Estimated by a model fitted to DFT

Within ML-hybrid DFT (HSE06), Ge_{i} migration in Y3Al5O12 [Ia-3d] (garnet, q=+4) is found to have a migration barrier of 1.3 eV.
N_{i} migration in Al2O3 [R-3c] (corundum, q=+1) was studied in ML-hybrid DFT (HSE06), where its migration barrier equals 2.73 eV.
The Te_{O}–P_{Si} complex in sinoite (Si2N2O) was studied in ML-hybrid DFT (HSE06), where its pairing energy for neutral pair from neutral constituents (energy released on pairing) equals 1.48 eV.
The Sr_{i}–As_{Ti} complex in antiferrodistortive SrTiO3 was studied in surrogate hybrid DFT (HSE06) (remark: shallow levels aren't counted), where its (+/3+) defect level above the top of the valence band equals 2.79 eV.
Within ML-predicted hybrid DFT (HSE06), the Co_{i}–Sb_{Si} complex in 4H-SiC (remark: shallow levels aren't counted) is found to have a (0/+) defect level below the bottom of the conduction band of 0.68 eV.
The F_{i}–As_{O} complex in wurtzite ZnO [P63mc] was studied in ML-predicted hybrid DFT (HSE06) (remark: shallow levels aren't counted), where its (2-/-) defect level above the top of the valence band equals 2.34 eV.
Within ML-estimated hybrid DFT (HSE06), vacancy-mediated Sr diffusion on the C sublattice in C [Fd-3m] (diamond-cubic, q=0) is found to have a migration barrier of 9.56 eV.
Within ML-predicted hybrid DFT (HSE06), the Pd_{Si}–N_{Si} complex in diamond cubic Si is found to have a pairing energy for N_{Si}^{0} + Pd_{Si}^{0} ⇌ (N_{Si}–Pd_{Si})^{0} (energy released on pairing) of 1.55 eV.
Within ML-estimated hybrid DFT (HSE06), the Sn_{In}–Ag_{Ga} complex in InGaZnO4 [P2/m] (atomically ordered alloy) is found to have a pairing energy for neutral pair from neutral constituents (energy released on pairing) of 2.5 eV.
In on Y's site next to interstitial O in cubic Y2O3 [Ia-3] was studied in estimated hybrid DFT (HSE06), where its pairing energy for In_{Y}^{0} + O_{i}^{2+} ⇌ (In_{Y}–O_{i})^{2+} (energy released on pairing) equals 0.43 eV.
Within ML-predicted hybrid DFT (HSE06), Co_{i} migration in Sc2O3 [Ia-3] (bixbyite, q=+3) is found to have a migration barrier of 1.89 eV.
Within ML-predicted hybrid DFT (HSE06), the Mn_{i}–La_{In} complex in zinc blende InP [F-43m] is found to have a pairing energy for p-type limit, E_F = E_v (energy released on pairing) of 0.2 eV.
Within estimated hybrid DFT (HSE06), Si on O's site next to Si on O's site in Cu2O [Pn-3m] is found to have a pairing energy for neutral pair from neutral constituents (energy released on pairing) of 0.68 eV.
Within ML-hybrid DFT (HSE06), Mo on Hf's site next to a vacancy of O in monoclinic HfO2 [P21/c] (remark: shallow levels aren't counted) is found to have a (-/0) defect level above the top of the valence band of 4.45 eV.
Within ML-predicted hybrid DFT (HSE06), the O_{i}–Cr_{i} complex in 2H-WSe2 [P63/mmc] is found to have a pairing energy for E_F = E_v + E_g/2 (energy released on pairing) of 0.79 eV.
The Be_{i}–Li_{Al} complex in wurtzite AlN [P63mc] was studied in surrogate hybrid DFT (HSE06), where its pairing energy for Li_{Al}^{2-} + Be_{i}^{0} ⇌ (Li_{Al}–Be_{i})^{2-} (energy released on pairing) equals 0.63 eV.
The Ge_{Zn}–Cl_{S} complex in zinc blende ZnS [F-43m] was studied in surrogate hybrid DFT (HSE06), where its pairing energy for neutral pair from neutral constituents (energy released on pairing) equals 0.57 eV.
Within estimated DFT (r2SCAN), vacancy-mediated Ca diffusion on the Zr sublattice in ZrO2 [P42/nmc] (tetragonal, q=-6) is found to have a migration barrier of 2.89 eV.
The Ga_{i}–C_{i} complex in wurtzite GaN was studied in ML-hybrid DFT (HSE06), where its pairing energy for neutral pair from neutral constituents (energy released on pairing) equals 2.78 eV.
Within surrogate hybrid DFT (HSE06), Ag_{i} migration in Ga2O3 [C2/m] (β-phase, q=+2) is found to have a migration barrier of 0.33 eV.
Within ML-estimated hybrid DFT (HSE06), Pd_{i} migration in SiGe [F-43m] (ordered zinc-blende, q=+1) is found to have a migration barrier of 0.31 eV.
I on O's site next to Li on Be's site in wurtzite BeO [P63mc] was studied in ML-estimated hybrid DFT (HSE06) (remark: shallow levels aren't counted), where its (0/+) defect level above the top of the valence band equals 1.74 eV.
The Sr_{Ti}–Al_{Ti} complex in rutile TiO2 was studied in surrogate hybrid DFT (HSE06), where its pairing energy for Fermi level at the host's own trapped hole's level (energy released on pairing) equals 0.66 eV.
Within surrogate hybrid DFT (HSE06), Br on N's site next to Ga on B's site in h-BN [P63/mmc] is found to have a pairing energy for Br_{N}^{0} + Ga_{B}^{-} ⇌ (Br_{N}–Ga_{B})^{-} (energy released on pairing) of 2.32 eV.
Within surrogate hybrid DFT (HSE06), Cd on Ga's site next to interstitial F in zinc-blende GaP [F-43m] is found to have a pairing energy for n-type limit, E_F = E_c (energy released on pairing) of -0.26 eV.
Within ML-hybrid DFT (HSE06), C on La's site next to W on La's site in hexagonal La2O3 [P-3m1] is found to have a pairing energy for n-type limit, E_F = E_c (energy released on pairing) of -0.13 eV.
Within surrogate hybrid DFT (HSE06), La on Hf's site next to S on O's site in HfZrO4 [Pc] (an ordered alloy) is found to have a pairing energy for La_{Hf}^{-} + S_{O}^{4+} ⇌ (La_{Hf}–S_{O})^{3+} (energy released on pairing) of 1.05 eV.
The Zr_{Si}–Te_{O} complex in α-quartz SiO2 was studied in ML-predicted hybrid DFT (HSE06), where its pairing energy for Te_{O}^{2+} + Zr_{Si}^{0} ⇌ (Te_{O}–Zr_{Si})^{2+} (energy released on pairing) equals 1.97 eV.
Within surrogate hybrid DFT (HSE06), the Li_{i}–F_{O} complex in ZrSiO4 [I41/amd] is found to have a pairing energy for F_{O}^{-} + Li_{i}^{+} ⇌ (F_{O}–Li_{i})^{0} (energy released on pairing) of 1 eV.
The Li_{i}–Lu_{Sn} complex in tetragonal rutile SnO2 was studied in ML-predicted hybrid DFT (HSE06), where its pairing energy for Lu_{Sn}^{-} + Li_{i}^{+} ⇌ (Lu_{Sn}–Li_{i})^{0} (energy released on pairing) equals 0.59 eV.
Within ML-hybrid DFT (HSE06), the Na_{Cd}–Ag_{Cd} complex in zinc blende CdTe is found to have a pairing energy for Ag_{Cd}^{-} + Na_{Cd}^{-} ⇌ (Ag_{Cd}–Na_{Cd})^{2-} (energy released on pairing) of -0.27 eV.
Within ML-estimated hybrid DFT (HSE06), the Zn_{Ga}–Mn_{Ga} complex in cubic GaAs (remark: shallow levels aren't counted) is found to have a (2-/-) defect level above the top of the valence band of 0.67 eV.